Estimates from a network trained on simulations for known or invented materials

With ML-DFT (r2SCAN), we obtain for Ag and Cu on each other's sites in Sr2Cu2Ag (C2/c) (charge: 0) a formation energy of a pair of neighbouring anti-site defects of 0.08 eV. With ML-DFT (r2SCAN), we obtain for Ru and Y on each other's sites in Y5Ru2 (C2/c) (charge: 0) a formation energy of a pair of neighbouring anti-site defects of 4.55 eV. With ML-DFT (r2SCAN), we obtain for a pair of Mg_W and W_Mg antisite defects in orthorhombic Ir4 Mg3 W1 (Pmmm, orthorhombic) (charge: 0) a formation energy of a pair of neighbouring anti-site defects of 0.16 eV. Calculations on a pair of Al_S and S_Al antisite defects in tetragonal Al2 Cu1 S4 (I-42m, tetragonal) (charge: 0) with ML-r²SCAN+rVV10 yield a formation energy of a pair of neighbouring anti-site defects of 4.92 eV. Calculations on a pair of Sc_Ta and Ta_Sc antisite defects in orthorhombic O4 Sc1 Ta1 (Pnc2, orthorhombic) (charge: 0) with ML-DFT (r2SCAN) yield a formation energy of a pair of neighbouring anti-site defects of 0.69 eV. Calculations on a pair of C_Si and Si_C antisite defects in hexagonal C1 Nb5 Si3 (P63/mcm, hexagonal) (charge: 0) with ML-DFT (r2SCAN) yield a formation energy of a pair of neighbouring anti-site defects of 4.44 eV. With ML-DFT (r2SCAN), we obtain for P and Zn on each other's sites in Mg6Zn2InTe8P17 (P21) (charge: 0) a formation energy of a pair of neighbouring anti-site defects of 1.64 eV. Calculations on a pair of Zn_Ti and Ti_Zn antisite defects in tetragonal O4 Ti2 Zn1 (I41/a, tetragonal) (charge: 0) with ML-r²SCAN+U yield a formation energy of a pair of neighbouring anti-site defects of 1.36 eV. Calculations on Co and Gd on each other's sites in CaGd3Co5O14 (Pna21) (charge: 0) with ML-DFT (r2SCAN) yield a formation energy of a pair of neighbouring anti-site defects of 3.38 eV. With ML-DFT (r2SCAN), we obtain for a pair of Ga_Mg and Mg_Ga antisite defects in tetragonal Ga8 Mg1 (I4/mmm, tetragonal) (charge: 0) a formation energy of a pair of neighbouring anti-site defects of 0.08 eV. With ML-DFT (r2SCAN), we obtain for Sb and Te on each other's sites in Y5Sb4Te (Immm) (charge: 0) a formation energy of a pair of neighbouring anti-site defects of -0.07 eV. With ML-r²SCAN+U, we obtain for Ga and Ni on each other's sites in Ca2NiGaO5 (Ima2) (charge: 0) a formation energy of a pair of neighbouring anti-site defects of 0.37 eV. Calculations on a pair of Cr_Mo and Mo_Cr antisite defects in orthorhombic Cr1 Mo1 (Pmma, orthorhombic) (charge: 0) with ML-DFT (r2SCAN) yield a formation energy of a pair of neighbouring anti-site defects of 0.33 eV. With ML-DFT (r2SCAN), we obtain for a pair of Cu_Ge and Ge_Cu antisite defects in cubic Cu6 Ge1 S8 W1 (F-43m, cubic) (charge: 0) a formation energy of a pair of neighbouring anti-site defects of 2.54 eV. Calculations on a pair of B_Sn and Sn_B antisite defects in trigonal B5 Sn1 Zr3 (P-3m1, trigonal) (charge: 0) with ML-DFT (r2SCAN) yield a formation energy of a pair of neighbouring anti-site defects of 4.43 eV. With ML-DFT (r2SCAN), we obtain for Os and Si on each other's sites in OsSi2 (P4/mmm) (charge: 0) a formation energy of a pair of neighbouring anti-site defects of 3.61 eV. With ML-DFT (r2SCAN), we obtain for a pair of C_H and H_C antisite defects in monoclinic C4H10N4Si (P21, monoclinic) (charge: 0) a formation energy of a pair of neighbouring anti-site defects of 0.73 eV. Calculations on a pair of As_P and P_As antisite defects in tetragonal ordered InP0.5As0.5 (P-4m2, tetragonal) (charge: 0) with ML-r²SCAN+rVV10 yield a formation energy of a pair of neighbouring anti-site defects of -0.01 eV. With ML-DFT (r2SCAN), we obtain for a pair of Cd_Be and Be_Cd antisite defects in orthorhombic Be1 Cd1 S2 (Pmc21, orthorhombic) (charge: 0) a formation energy of a pair of neighbouring anti-site defects of -0.05 eV. With ML-DFT (r2SCAN), we obtain for Pt and Ba on each other's sites in Ba2Pt3 (Cmce) (charge: 0) a formation energy of a pair of neighbouring anti-site defects of 4.25 eV. Calculations on a pair of Al_Sr and Sr_Al antisite defects in orthorhombic Al1 Sr1 (Fdd2, orthorhombic) (charge: 0) with ML-DFT (r2SCAN) yield a formation energy of a pair of neighbouring anti-site defects of 2.54 eV. Calculations on a pair of Zn_Ga and Ga_Zn antisite defects in cubic Ga1 Zn3 (Pm-3m, cubic) (charge: 0) with ML-DFT (r2SCAN) yield a formation energy of a pair of neighbouring anti-site defects of 0.11 eV. Calculations on a pair of Sc_Mg and Mg_Sc antisite defects in monoclinic Mg1 Mn1 O4 Sc1 (Cm, monoclinic) (charge: 0) with ML-DFT (r2SCAN) yield a formation energy of a pair of neighbouring anti-site defects of 0.02 eV. With ML-DFT (r2SCAN), we obtain for a pair of Be_Ta and Ta_Be antisite defects in trigonal Be3 Ta2 (P-3m1, trigonal) (charge: 0) a formation energy of a pair of neighbouring anti-site defects of 2.21 eV.